Within ML-r²SCAN, the yttrium lead iodide Y5Pb3I in #193 is found to have an interband ε2 (3 eV) of 12.0.
Sc4Ni3Ru intermetallic in #123 was studied in ML-r²SCAN, where its interband ε2 (3 eV) equals 12.0.
LaBAsIr2Ru2 in #162 was studied in ML-r²SCAN, where its interband ε2 (3 eV) equals 17.1.
Y12Ni6Tl in Im-3 was studied in ML-r²SCAN, where its interband ε2 (3 eV) equals 11.3.
the magnesium chromium germanide MgCr6Ge6 in #191 was studied in ML-r²SCAN, where its interband ε2 (3 eV) equals 16.2.
LaPd6In6 intermetallic in #71 was studied in ML-r²SCAN, where its interband ε2 (3 eV) equals 11.2.
Within ML-r²SCAN, Al4Si2Ni10Ge3Rh5 in #139 is found to have an interband ε2 (3 eV) of 10.8.
Within ML-r²SCAN, Sr2Hf3Mg intermetallic in #65 is found to have an interband ε2 (3 eV) of 9.1.
Within ML-r²SCAN, TaTeS in #10 is found to have an interband ε2 (3 eV) of 5.90.
Ba2CaIn2Ga5 in Immm was studied in ML-r²SCAN, where its interband ε2 (3 eV) equals 13.4.
the nickel yttrium arsenide NiYAs in #31 was studied in ML-r²SCAN, where its interband ε2 (3 eV) equals 9.9.
the cerium ruthenium germanide CeRu3Ge2 in #191 was studied in ML-r²SCAN, where its interband ε2 (3 eV) equals 14.3.
Cu5Pt4Al4 in I4/m was studied in ML-r²SCAN, where its interband ε2 (3 eV) equals 10.0.
HfYPbZn intermetallic in #187 was studied in ML-r2SCAN+rVV10, where its interband ε2 (3 eV) equals 13.4.
Se3TeGa2C2 in #164 was studied in ML-r²SCAN, where its interband ε2 (3 eV) equals 5.90.
Within ML-r²SCAN, Y3Mg5In5Cu3Ir2 in #38 is found to have an interband ε2 (3 eV) of 12.8.